At the ML-RPBE level, a (10-10) slab of hexagonal MoRh3 [P63/mmc] shows a RPBE adsorption energy of H of -0.49 eV.
At the ML model of the study of adsorption in HSE06 (starting from r2SCAN's structures) level, a (211) slab of cubic Ra2ThPdO6 [Fm-3m] shows a HSE06 adsorption energy of H2O of -1.34 eV.
At the ML-r2SCAN level, a (210) slab of orthorhombic ZrPdGe [Pnma] shows a fluorine adsorption energy calculated with the r²SCAN functional of -1.85 eV.
According to ML-RPBE, the (111) surface of LiMgP [F-43m] has a RPBE adsorption energy of H of 1.14 eV.
According to an ML model of the study of adsorption in HSE06 (starting from r2SCAN's structures), a (110) slab of tetragonal RaMg2Sc2Ni2O12 [I-4] has a HSE06 adsorption energy of OH of 0.70 eV.
At the ML-RPBE level, a (001) slab of orthorhombic InNi2Si2 [Cmcm] shows a DFT-RPBE CH3 adsorption energy of 0.76 eV.
According to ML-r2SCAN, a (21-30) slab of hexagonal Dy6FeSb2 [P-62m] has a chlorine adsorption energy calculated with the r²SCAN functional of -3.48 eV.
According to an ML model of the study of adsorption in HSE06+D4 (starting from r2SCAN+rVV10's structures), the (001) surface of Cu6CaAl3 [Cmme] has an adsorption energy E_ads of CO calculated using HSE06 with the D4 dispersion correction of -1.22 eV.
At the ML-RPBE level, a (1-10) slab of triclinic Rb2Sc3CuSn3S9 [P1] shows a RPBE adsorption energy of H of 0.41 eV.
According to ML-RPBE, a (001) slab of monoclinic NaNi30Al20InGe4 [C2/m] has a RPBE adsorption energy of O of 0.88 eV.
At the ML-RPBE level, a (001) slab of tetragonal Gd5LiS4 [I4/m] shows a RPBE adsorption energy of N of -1.32 eV.
At the ML-RPBE level, a (210) slab of tetragonal PbTe2O6 [P-421m] shows a RPBE adsorption energy of Cl of 0.64 eV.
According to ML-RPBE, a (0001) slab of hexagonal TmRu4B [P6/mmm] has a RPBE adsorption energy of Cl of -1.88 eV.
At the ML model of the study of adsorption in HSE06+D4 (starting from r2SCAN's structures) level, a (111) slab of cubic ZrMg2Ag [Fm-3m] shows an adsorption energy ΔE_H calculated with HSE06+D4 of -0.98 eV.
At the ML-r2SCAN level, the (001) surface of BaCu3In2 [C2/m] shows an oxygen adsorption energy calculated with the r²SCAN functional of -1.16 eV.
At the ML model of the study of adsorption in HSE06 (starting from r2SCAN+rVV10's structures) level, a (20-1) slab of monoclinic Ba3AgSi3 [C2/m] shows a HSE06 adsorption energy of HCOO of -2.98 eV.
At the ML-RPBE level, a (110) slab of orthorhombic Pd2InGe [Pmn21] shows a RPBE adsorption energy of H of -0.02 eV.
According to an ML model of the study of adsorption in HSE06+D4 (starting from r2SCAN's structures), a (101) slab of orthorhombic La2Ag3Al5 [Ibam] has an adsorption energy ΔE_N calculated with HSE06+D4 of -1.61 eV.
At the ML model of the study of adsorption in HSE06 (starting from r2SCAN's structures) level, a (10-1) slab of monoclinic WRe2Rh3 [P2/c] shows a HSE06 adsorption energy of H2O of -0.69 eV.
At the ML-RPBE level, a (001) slab of tetragonal Ba5Ag2In [I4/mcm] shows a RPBE adsorption energy of S of -2.85 eV.
At the ML-RPBE level, the (01-14) surface of YMgAl4 [P-3m1] shows a RPBE adsorption energy of C of 2.35 eV.
According to ML-RPBE, the (12-32) surface of Sc4MgRhGa2 [R-3m] has a RPBE adsorption energy of Cl of -2.58 eV.
At the ML model of the study of adsorption in HSE06 (starting from r2SCAN's structures) level, a (121) slab of tetragonal Ni3Zn2 [P4/m] shows a HSE06 adsorption energy of CO of -2.09 eV.
According to an ML model of the study of adsorption in HSE06+D4 (starting from r2SCAN+rVV10's structures), a (02-1) slab of triclinic Gd4NiLa2O12 [P-1] has an adsorption energy E_ads of CO calculated using HSE06 with the D4 dispersion correction of -1.15 eV.
According to ML-RPBE, the (01-12) surface of LiGeF3 [R-3] has a RPBE adsorption energy of H of 1.43 eV.
According to ML-r2SCAN, the (201) surface of VNi4Ge [C2/m] has an adsorption energy of OH calculated with the r²SCAN functional of -1.14 eV.
At the ML-r2SCAN level, the (131) surface of Ta4CuC [C2/m] shows an adsorption energy of CO calculated with the r²SCAN functional of -3.13 eV.
According to ML-RPBE, the (100) surface of CaLa5Te8 [I-4] has a RPBE adsorption energy of H of -0.49 eV.
According to ML-r2SCAN, a (130) slab of orthorhombic Ta4ThN2 [Cmcm] has an adsorption energy of CO calculated with the r²SCAN functional of -3.17 eV.
At the ML model of the study of adsorption in HSE06 (starting from r2SCAN's structures) level, a (001) slab of monoclinic TiNb2C3 [C2/m] shows an E_ad of H using HSE06 of -0.54 eV.
According to ML-r2SCAN, a (110) slab of monoclinic Th3ZrO8 [C2/c] has a fluorine adsorption energy calculated with the r²SCAN functional of 0.80 eV.
At the ML-RPBE level, a (221) slab of orthorhombic ZrPt5Au2 [Cmmm] shows a DFT-RPBE OH adsorption energy of -0.24 eV.